A fitted model's guesses for known or invented materials.

| crystal | symmetry | functional | E_f [eV/atom] |
|---|---|---|---|
| Sc10C5P4HF | P-3m1 | ML-r²SCAN | -1.22 |
| Al3GaMgRh2Sc5Zn4 | P-3m1 | ML-r²SCAN | -0.62 |
| Cr14MnV | Cmmm | ML-r²SCAN | 0.03 |
| LaW4B2 | P42/mnm | ML-r²SCAN | -0.07 |